RuRh2 (Immm, #71) by ML-r2SCAN meta-GGA => estimated band gap 0.00 eV
Pm-3m AuZn(110) on Pnma SrV2O6(001) by ML-r2SCAN+rVV10 (remark: this method failed a lab check) => work of separation 0.70 J/m²
SrIr2As2 (P3221), interstitial H by ML-HSE06 hybrid DFT (remark: further charges may be stable) => transition level above valence band (+1/0) 0.57 eV
CaAg/c-BN(001) contact by ML-r2SCAN with HSE06 band edges (remark: this method failed a lab check) => electron barrier 3.10 eV
Ba6CaSn(BO3)6 (R-3, #148) by ML-r2SCAN meta-GGA => electronic permittivity 3.16
RbSr2Ta3O10 (P21, #4) by ML-PBEsol+U (remark: without LO-TO splitting) => highest zone-center phonon 912 cm⁻¹
YAu/AlN(000-1) contact by ML-r2SCAN meta-GGA => interface energy 1.36 J/m²
amorphous SiO2/HfO2 gate stack with 75% Y–25% Te oxide dipole layer by ML-r2SCAN meta-GGA (remark: a learned potential made the glass; this method failed a lab check; the HfO2 is largely crystalline) => threshold shift -0.432 V
Li14Tl7Ag7O32(11-4) (Cm, #8) by ML-r2SCAN+U => surface energy 0.71 J/m²
La4C5(210) (Pbam, #55) by ML-r2SCAN meta-GGA => surface energy 0.84 J/m²
Cu7FeV8O32 (Cm, #8) by ML-HSE06, on the structure from r2SCAN+U => electronic permittivity 7.03
iridium monosilicide(011) (Pnma, #62) by ML-RPBE => adsorption energy of H by RPBE -0.39 eV
Sn5As2Au (Fm-3m, #225), vacancy-mediated Sn self-diffusion, path: the easiest by ML-r2SCAN on a learned potential's paths => migration barrier 0.51 eV
Pt2Ir3Ge (R-3m, #166) by ML-r2SCAN meta-GGA => plasma frequency 5.22 eV
CuGa2TeO6 (C2/c, #15) by ML-r2SCAN meta-GGA (remark: without LO-TO splitting) => highest zone-center phonon 759 cm⁻¹
Al0.37W0.3Ge0.24Ti0.09O2.11 glass by ML-r2SCAN+rVV10 (remark: a learned potential made the glass) => formation energy -2.47 eV/atom
ordered Ga0.2Al0.8P (Imm2, #44), point defect Ga_{Al}, in the growth limit that most favours this defect by ML-r2SCAN with HSE06 band edges (remark: further charges may be stable) => formation energy with Fermi level in mid gap -0.01 eV
Er7ScAlTc7O24 (Imma, #74) by ML-r2SCAN+U => formation energy -2.88 eV per atom
La2ReB6 (Pbam, #55) by ML-r2SCAN meta-GGA => formation energy -0.49 eV per atom
TaF2(10-10) (P6/mmm, #191) by ML-r2SCAN+rVV10 => work function 4.00 eV
Ni4O3 (Pm-3m, #221) by ML-r2SCAN meta-GGA => estimated band gap 0.00 eV
CsY4TaO9 (P21, #4), temperature: 300 by ML-r2SCAN meta-GGA => mean lattice thermal conductivity with one isotope of each element at 300 K by the Boltzmann equation in r2SCAN 2.65 W/(m K)
ZnAl6Be (Pm-3m) by ML-r2SCAN meta-GGA => estimated band gap 0.00 eV
Sr2YMnO5 (Cmcm, #63) by ML-r2SCAN+U (remark: without LO-TO splitting) => highest zone-center phonon 691 cm⁻¹